Calculated results with some random noise added

compound  symmetry  system  theory  remark  result
HfO2  Pca21  first-neighbour pair formed by the Al_Hf substitutional defect and Ta occupying one Hf site  approximate HSE06  some electrons of Al_Hf–Ta_Hf(-3) may be the host's own  complex binding energy for total charge -3 -0.16 eV
HfZrO4  Pc  complex of F replacing an O atom and La on the Zr site, an ordered alloy  approximate HSE06  -  binding energy in the neutral charge state 4.83 eV